* amorphous Si0.7Hf0.3O1.22N0.52 on monolayer MoTe2: ML-r2SCAN with hybrid band edges (remark: a learned potential made the glass; this method failed a lab check) electron barrier 1.70 eV
* Hg7Tl2 in P-31m: ML-r2SCAN meta-GGA (remark: without LO-TO splitting) top optical phonon 119 cm-1